Properties predicted by machine learning for real and hypothetical materials (not simulated directly)

V2CrB2 (P4/mbm) / ML-r2SCAN / abs(P(E_F)) 0.9 %
Au2HfAl (P63/mmc) / ML-r²SCAN+rVV10 / N(E_F) 0.422 per eV per atom
Ba₃V₂AsP₃O₁₈ (P-1) / ML-r²SCAN shifted to the HSE06 gap / estimated offset of the absorption onset above the band gap 0.077 eV
GaVO₄ (P-1), vanadium antisite on the gallium site, in the growth environment that most promotes this defect / ML-r²SCAN with HSE06 band edges (remark: further charges may be stable) / defect formation energy of the +2 charge state for E_F at the valence band edge -4.01 eV